Machine-learning estimates, not calculations

Si (Fd-3m), Cr migration by the interstitial mechanism, diamond-cubic, charge +1 by ML-estimated r2SCAN meta-GGA → migration barrier 0.79 eV
polar orthorhombic hafnia, vacancy-assisted diffusion of substitutional Te on O sites, q=0 by ML-r2SCAN meta-GGA → migration barrier 3.1 eV